Estimates from a network trained on simulations for known or invented materials (not simulated directly).

Within ML-r²SCAN+rVV10, amorphous Hf43Ir23Ti17W17 oxide (remark: a learned potential made the glass) is found to have a Young modulus of 95 GPa.

Within ML-r²SCAN+rVV10, ordered InSb0.25P0.75 in No. 121 is found to have an isotopically pure average lattice thermal conductivity at 300 K (r2SCAN, BTE) of 19.3 W/(m K).